# Values estimated by a neural network for possibly hypothetical materials

With ML-r²SCAN and r²SCAN+rVV10, we obtain for monoclinic Cr$_{2}$SiAg$_{2}$SnSe$_{3}$S$_{3}$ (space group Cm, No. 8) an electronic permittivity of 10.0.